Machine-learning estimates, not calculations

formula & functional & remark & work of separation W$_{sep}$ [J/m²] \\
\hline
TaSb$_2$ (10$\bar{1}$) [C2/m]/ZnCO$_3$ (10$\bar{1}$4) [R$\bar{3}$c] interface & surrogate r2SCAN+rVV10 & this method failed a lab check: work of separation & 0.4 \\